Neural-network predictions for materials that may not exist (not calculations).

Compound  Symmetry  System  Theory  Remark  Result
VN(100)/ML GaS  -  -  ML-r²SCAN+rVV10 with HSE06 band edges  this method failed a lab check  n-type SBH 0.40 eV
C15H23NO5  P42/mmc  (112) surface  ML-r²SCAN+rVV10  -  E_vac − E_VBM 5.35 eV
CrCo4Rh10O24  P42nm  -  ML-r²SCAN+U  -  enthalpy of formation -1.14 eV per atom
Ru(0001) on BeO(10−10) (wurtzite structure)  -  -  ML-r²SCAN+rVV10 with HSE06 band edges  -  n-type SBH 5.49 eV